To the reader: each result here is what a machine-learned model estimates the named functional would give, not a calculation or measurement. Some random noise has been added.

Density functional theory with surrogate HSE06 puts the pair binding energy for interstitial Al adjacent to P at a site normally held by W in bulk 2H-WS2 (remark: all defects neutral) at 3.00 eV.
[surrogate HSE06] The pair binding energy for the first-neighbour pair formed by a single Cl atom replacing O and a single Ru interstitial in cuprite Cu2O (remark: all defects neutral) is about 1.26 eV.
In the surrogate HSE06 description of an extra Ta atom between lattice sites and Hf occupying one Ce site in adjacent positions in the CeO2 lattice, the binding energy (drop in energy from two distant neutral defects to one neutral pair) is about 1.64 eV.
If surrogate HSE06 is used for substitutional Bi on the Zr site in the first coordination shell of the C-on-Zr substitution in HfZrO4 (Pc) (remark: all defects neutral), the resulting binding energy is 1.1 eV.
The surrogate HSE06 binding energy (neutral pair relative to its separate neutral parts, positive if bound) for the first-neighbour pair formed by a single W interstitial and W substituting for Ga in GaN (P63mc) is 0.7 eV.
According to surrogate HSE06, the pair binding energy (neutral charge states, negative if unbound) for an extra Na atom between lattice sites and Br occupying one P site in adjacent positions in the GaP lattice equals 0.5 eV.
The surrogate HSE06 prediction for the defect-pair binding energy (all species neutral, positive for attraction) of the nearest-neighbour configuration of Mo at an interstitial site and an extra vanadium atom between lattice sites in monoclinic HfO2 is about 0.62 eV.
What does surrogate HSE06 give for the pair binding energy (neutral charge states, negative if unbound) of a pair of adjacent defects in rhombohedral LaAlO3 comprising the Cu_i defect and Cd occupying one Al site? 4.4 eV.
In surrogate HSE06, the defect-pair binding energy associated with the 1NN complex of the Te vacancy with W at a site normally held by Cd in CdTe (F-43m) (remark: all defects neutral) is -0.09 eV.
In the surrogate HSE06 description of a defect pair in Hf0.5Zr0.5O2 in hafnia's polar orthorhombic form, with Hf and Zr in alternate (001) planes with one Sc atom in place of a host Zr atom next to the Ag_Zr substitutional defect, the pair stabilization energy (energy saved by combining two neutral defects into a neutral complex) is about 0.17 eV.
For vanadium occupying one Ga site and H occupying one As site side by side in InGaAs2 (P-4m2), the neutral-state binding energy expected from surrogate HSE06 is about 0.62 eV.
The surrogate HSE06 number for the pair binding energy (energy of the isolated neutral defects minus that of the neutral pair) of the first-neighbour pair formed by Sb at a site normally held by Be and the Au interstitial in wurtzite BeO is 3.28 eV.
Density functional theory with surrogate HSE06 puts the binding energy (energy released when two neutral defects form a neutral pair) for one Co atom in place of a host Te atom next to the vanadium-on-Te substitution in monolayer MoTe2 at 0.6 eV.
The surrogate HSE06 value of the pair binding strength (energy by which the neutral pair lies below its separate neutral constituents) for the Ru_i defect as a nearest neighbour of P substituting for Y in bixbyite Y2O3 is 3.25 eV.
According to surrogate HSE06, the pair binding energy for Ta substituting for Ti and the O monovacancy side by side in rutile TiO2 (remark: all defects neutral) equals -0.6 eV.
